| crystal | symmetry | case | functional | remark | result |
|---|---|---|---|---|---|
| non-crystalline Si<sub>0.8</sub>La<sub>0.2</sub>O<sub>1.761</sub>N<sub>0.093</sub> | - | - | ML-r²SCAN+rVV10 | a learned potential made the glass | formation energy per atom (E<sub>form</sub>) -3.0 eV per atom |
| LuSb3O9 | P21/m | - | ML-r2SCAN meta-GGA | - | electronic contribution to the dielectric constant from r2SCAN 4.1 |
| CaNb<sub>2</sub>Al<sub>2</sub>Fe<sub>2</sub> | Pmma, #51 | (101) face | ML-r2SCAN meta-GGA | - | electron work function 3.5 eV |
| Sb<sub>2</sub>SiS<sub>6</sub> | Fdd2, #43 | (100) face | ML-r2SCAN meta-GGA | - | γ<sub>surf</sub> 0.1 J m⁻² |
| TiN(001) on B2O3(01−11) (trigonal boria structure) | - | - | ML-r²SCAN+rVV10 with HSE06 band edges | - | electron injection barrier 1.9 eV |
| Nb5Bi4 | I4/m | - | ML-r2SCAN meta-GGA | - | shear elastic modulus 33 GPa |
| P-3m1 ZrTe2(0001) on Fm-3m Li2S(111) | - | - | ML-r²SCAN+rVV10 with HSE06 band edges | this method failed a lab check | electron injection barrier 3.7 eV |
| La2PtAl6Ge4 | R-3m | - | ML-r2SCAN meta-GGA | - | heat of formation -0.7 eV per atom |